Properties predicted by machine learning for real and hypothetical materials

Crystal; Space group; Method; Bulk modulus [GPa]
Ga₂Na₂SeS₂; C2/m; ML-r2SCAN; 35